{"compound": "SrLa2O4", "space_group": "#122", "method": "ML-r²SCAN", "gap to the next-higher conduction band [eV]": 0.08}
{"compound": "Al3InGeTe4", "space_group": "#34", "method": "ML-r2SCAN+rVV10", "gap to the next-higher conduction band [eV]": 0.05}
{"compound": "RbTeO2(OH)", "space_group": "#2", "method": "ML-r²SCAN", "gap to the next-higher conduction band [eV]": 0.46}
{"compound": "NaAcAl2C2N6", "space_group": "#2", "method": "ML-r²SCAN", "gap to the next-higher conduction band [eV]": 0.54}
{"compound": "C24H12Br4O8S8", "space_group": "#12", "method": "ML-r2SCAN+rVV10", "gap to the next-higher conduction band [eV]": 0.17}
{"compound": "SrTlOF3", "space_group": "#14", "method": "ML-r²SCAN", "gap to the next-higher conduction band [eV]": 1.04}
{"compound": "Mg5TiO4(BO3)2", "space_group": "Pmc21", "method": "ML-r²SCAN", "gap to the next-higher conduction band [eV]": 0.01}
{"compound": "BaCa2Po3", "space_group": "#164", "method": "ML-r2SCAN+rVV10", "gap to the next-higher conduction band [eV]": 1.08}
{"compound": "BaReH9", "space_group": "#44", "method": "ML-r²SCAN", "gap to the next-higher conduction band [eV]": 1.16}
{"compound": "SrGeSSe2", "space_group": "P212121", "method": "ML-r²SCAN", "gap to the next-higher conduction band [eV]": 0.01}
{"compound": "Mg2PoF2", "space_group": "I4/mmm", "method": "ML-r²SCAN", "gap to the next-higher conduction band [eV]": 2.04}
{"compound": "RbPF6", "space_group": "#225", "method": "ML-r²SCAN", "gap to the next-higher conduction band [eV]": 2.98}
{"compound": "KNb3O8", "space_group": "#146", "method": "ML-r²SCAN", "gap to the next-higher conduction band [eV]": 0.04}
{"compound": "Ge5Si3O16", "space_group": "#5", "method": "ML-r²SCAN", "gap to the next-higher conduction band [eV]": 1.44}
{"compound": "Ca2Zn7F18", "space_group": "#2", "method": "ML-r²SCAN", "gap to the next-higher conduction band [eV]": 2.34}
{"compound": "Ag2GeO2F2", "space_group": "C2/m", "method": "ML-r²SCAN", "gap to the next-higher conduction band [eV]": 3.94}
{"compound": "Rb3K2ClO6", "space_group": "C2/m", "method": "ML-r²SCAN", "gap to the next-higher conduction band [eV]": 2.31}
{"compound": "SrTbAgSe3", "space_group": "P4/mbm", "method": "ML-r2SCAN+rVV10", "gap to the next-higher conduction band [eV]": 0.09}
{"compound": "C8H5N5", "space_group": "I4/mmm", "method": "ML-r2SCAN+rVV10", "gap to the next-higher conduction band [eV]": 0.02}
{"compound": "TlPaAs6", "space_group": "C2/m", "method": "ML-r2SCAN+rVV10", "gap to the next-higher conduction band [eV]": 0.16}
{"compound": "Na4VSe4(SeH)", "space_group": "#62", "method": "ML-r²SCAN", "gap to the next-higher conduction band [eV]": 0.00}
{"compound": "BaCu2HfS4", "space_group": "#23", "method": "ML-r²SCAN", "gap to the next-higher conduction band [eV]": 0.32}
{"compound": "AgLaGe2Se6", "space_group": "#15", "method": "ML-r2SCAN+rVV10", "gap to the next-higher conduction band [eV]": 0.23}
{"compound": "Zr2Sb6O19", "space_group": "Cm", "method": "ML-r²SCAN", "gap to the next-higher conduction band [eV]": 1.40}
{"compound": "Ag3BiS3", "space_group": "#5", "method": "ML-r2SCAN+rVV10", "gap to the next-higher conduction band [eV]": 0.46}
{"compound": "cubic double perovskite Sr2InSbO6", "method": "ML-r²SCAN", "gap to the next-higher conduction band [eV]": 3.97}
{"compound": "H2Cr2O7", "space_group": "#2", "method": "ML-r²SCAN", "gap to the next-higher conduction band [eV]": 0.02}
{"compound": "RbCuO2", "space_group": "Cmcm", "method": "ML-r²SCAN", "gap to the next-higher conduction band [eV]": 0.06}
{"compound": "NaZn2(SeO3)2(OH)", "space_group": "Pnma", "method": "ML-r²SCAN", "gap to the next-higher conduction band [eV]": 0.01}
{"compound": "Mg(H2PO2)2·6H2O", "space_group": "#137", "method": "ML-r²SCAN", "gap to the next-higher conduction band [eV]": 0.58}
{"compound": "Cs4PmTlI5Br3", "space_group": "P1", "method": "ML-r2SCAN+rVV10", "gap to the next-higher conduction band [eV]": 0.19}
{"compound": "Sr2Er2S2Te3", "space_group": "#12", "method": "ML-r2SCAN+rVV10", "gap to the next-higher conduction band [eV]": 0.94}